Rough figures, taken from calculations and perturbed at random

Compound  Space group  System  Method  Result
Y2O3  Ia-3  interstitial helium diffusion, bixbyite, charge 0  approximate HSE06  migration barrier (in all three dimensions) 0.59 eV
HfO2  -  K_i^+1, monoclinic  approximate r2SCAN  rate-limiting migration barrier (along [0 1 0]) 2.29 eV
GeO2  -  diffusing Ar interstitials [0], α-quartz  approximate r2SCAN  activation energy for migration (along [0 0 1]) 0.23 eV